These calculated values have been blurred a little, so none is exact.

Approximate HSE06 with spin–orbit coupling predicts the hole barrier from the first layer into the second for Cd0.25Mg0.75Se/MgS0.25Se0.75 on InP(001) to be about 0.37 eV.
When the interface of MgSTe (Te fraction 0.1875) with HgCdS (Hg fraction 0.5625) on InP(110) is treated with approximate HSE06 with spin–orbit coupling, the hole barrier from the first layer into the second is about -0.1 eV.
For the interface of InAsP (P fraction 0.5) with In₀.₅Al₀.₁₂₅Ga₀.₃₇₅As on InP(001), the approximate HSE06 with spin–orbit coupling hole barrier from the first layer into the second is about 0.0 eV.
Result for the interface of MgSTe (Te fraction 0.6875) with GaSb on GaSb(110), approximate HSE06 with spin–orbit coupling level, hole barrier from the first layer into the second: -1.8 eV.
The approximate dielectric-dependent hybrid with spin–orbit coupling result for the hole barrier from the first layer into the second of the interface of SrZr₀.₅Hf₀.₅O₃ with PbHfO₃ on SrZr₀.₅Hf₀.₅O₃(001) is about -1.16 eV.
For the interface of In₀.₁₂₅Al₀.₈₇₅As₀.₂₅Sb₀.₇₅ with In₀.₀₆₂₅Al₀.₄₃₇₅Ga₀.₅Sb on InAs₀.₆₈₇₅Sb₀.₃₁₂₅(001), we find the approximate HSE06 with spin–orbit coupling hole barrier from the first layer into the second to be about -0.2 eV.
If you need the hole barrier from the first layer into the second for Ge/In0.125Ga0.875As0.5625P0.4375 on AlAs0.875P0.125(110), approximate HSE06 with spin–orbit coupling gives about 0.88 eV.
We report the approximate HSE06 with spin–orbit coupling hole barrier from the first layer into the second for the interface of Al₀.₁₈₇₅Ga₀.₈₁₂₅As₀.₀₆₂₅P₀.₉₃₇₅ with GaAsP (P fraction 0.375) on Al₀.₀₆₂₅Ga₀.₉₃₇₅P(001) as about -0.59 eV.
The approximate HSE06 with spin–orbit coupling functional places the hole barrier from the first layer into the second for In0.4375Ga0.5625As0.25P0.75/In0.375Ga0.625P on In0.5Al0.5P(001) at about 0.26 eV.
For the interface of AgNbO₃ with BaHf₀.₅Ti₀.₅O₃ on KNbO₃(001), we find the approximate dielectric-dependent hybrid with spin–orbit coupling hole barrier from the first layer into the second to be 0.92 eV.
The approximate HSE06 with spin–orbit coupling hole barrier from the first layer into the second for the interface of AlGaP (Al fraction 0.875) with AlGaP (Al fraction 0.1875) on GaP(001) is -0.48 eV.
What does approximate HSE06 with spin–orbit coupling give for the hole barrier from the first layer into the second of the interface of AlGaN (Al fraction 0.25) with In₀.₀₆₂₅Al₀.₈₇₅Ga₀.₀₆₂₅N on GaN(0001) (remark: this method failed a lab check: barrier for holes)? 0.30 eV.
Property: hole barrier from the first layer into the second; system: the interface of InGaN (In fraction 0.1875) with AlGaN (Al fraction 0.5) on GaN(101̄0) (remark: this method failed a lab check: barrier for holes); approximate HSE06 with spin–orbit coupling value: 0.61 eV.
Turning to K0.5Na0.5TaO3/CaHf0.75Ti0.25O3 on CaHf0.75Ti0.25O3(001), the approximate dielectric-dependent hybrid with spin–orbit coupling hole barrier from the first layer into the second amounts to about 0.27 eV.
